| compound | space group | method | remark | result |
|---|---|---|---|---|
| platinum diselenide (0001) [P-3m1]/zinc silicate (11-20) [R-3] | - | ML-r²SCAN+rVV10 with HSE06 band edges | this method failed a lab check | electron barrier 1.8 eV |
| Pb2HoAl3O8 | Pn-3m, No. 224 | ML-HSE06 | 4f levels left out | predicted band gap 4.2 eV |